Values estimated by a neural network for possibly hypothetical materials.

ML-r²SCAN with HSE06 band edges gives the Nb3Ge/GaN(000-1) interface (remark: this method failed a lab check) a Φ_Bp of 2.35 eV.
ML-r²SCAN gives Pd3Ir6Ag3Nb2Lu3 (space group C2/m) an energy of the lowest-lying plasmon of 13.1 eV.